Machine-learning estimates, not calculations

According to ML-HSE06, Ni substituting for Zr next to Ti in place of one Zr atom in monoclinic ZrO2 [P21/c] has a neutral-state association energy of 0.23 eV.